* CuMgAs2O7 in P21/c, monoclinic, Cu-on-As antisite (Cu_As), in the growth that favours it most: ML-r2SCAN with HSE06 band edges (remark: further charges may be stable) formation energy with the Fermi level at midgap 3.48 eV
* Y15Al5Ni6Ru9 in Pm: ML-r2SCAN meta-GGA bare plasma frequency ω_pl 1.84 eV